Predictions of a model fitted to DFT (not first-principles results):

Calculations on Sr2InGa3S8 [C2] (at 300 K) with ML-r²SCAN+rVV10 yield a lattice thermal conductivity κl in the absence of isotopic disorder of 1.04 W/(m K).
With ML-r2SCAN, we obtain for ordered BaMg₀.₅Zn₀.₅OSe [P3m1] (at 300 K) a lattice thermal conductivity κl in the absence of isotopic disorder of 3.3 W/(m K).
Calculations on PuO2 [Fm-3m] with ML-r2SCAN yield an isotope-pure κph at T = 300 K, averaged over directions (BTE, r2SCAN) of 14.5 W/(m K).
Calculations on nickel tetrafluoride (NiF₄) [Fdd2] (at 300 K) with ML-r2SCAN yield a lattice thermal conductivity κl in the absence of isotopic disorder of 3.10 W/(m K).
With ML-r2SCAN, we obtain for the potassium sodium lithium phosphide KNaLiP₇ [Pbca] an isotope-pure κph at T = 300 K, averaged over directions (BTE, r2SCAN) of 0.44 W/(m K).
Calculations on RbGeNbS₅ [P-1] (at 300 K) with ML-r2SCAN yield a lattice thermal conductivity κl in the absence of isotopic disorder of 1.03 W/(m K).
Calculations on the yttrium titanium copper oxide Y₃Ti₆Cu₃O₁₆ [P2] (at 300 K) with ML-r²SCAN+U yield a lattice thermal conductivity κl in the absence of isotopic disorder of 2.56 W/(m K).
Calculations on CuScSnTe3 [P21/m] (at 300 K) with ML-r²SCAN+rVV10 yield a lattice thermal conductivity κl in the absence of isotopic disorder of 0.83 W/(m K).
Calculations on K₂SiTe₃ [Cmce] with ML-r²SCAN+rVV10 yield an isotope-pure κph at T = 300 K, averaged over directions (BTE, r2SCAN) of 0.49 W/(m K).
Calculations on BaSrCdSb2 [Pnma] (temperature: 300) with ML-r2SCAN yield an isotope-pure κph at T = 300 K, averaged over directions (BTE, r2SCAN) of 0.90 W/(m K).
With ML-r2SCAN, we obtain for the potassium magnesium scandium sulfide KMg₂ScS₄ [P-3m1] (at 300 K) a lattice thermal conductivity κl in the absence of isotopic disorder of 8.0 W/(m K).
With ML-r²SCAN+rVV10, we obtain for the lithium lanthanum fluoride LiLaF₄ [I4₁/a] (temperature: 300) an isotope-pure κph at T = 300 K, averaged over directions (BTE, r2SCAN) of 4.0 W/(m K).
With ML-r2SCAN, we obtain for cubic zirconium oxysulfide (temperature: 300) an isotope-pure κph at T = 300 K, averaged over directions (BTE, r2SCAN) of 9.7 W/(m K).
With ML-r2SCAN, we obtain for Li3Ga3Te2S4 [I-42d] (at 300 K) a lattice thermal conductivity κl in the absence of isotopic disorder of 6.0 W/(m K).
Calculations on CuAsSe₂ [Pna2₁] (at 300 K) with ML-r2SCAN yield a lattice thermal conductivity κl in the absence of isotopic disorder of 2.25 W/(m K).
With ML-r2SCAN, we obtain for YScO₂SeS [P1] (temperature: 300) an isotope-pure κph at T = 300 K, averaged over directions (BTE, r2SCAN) of 3.8 W/(m K).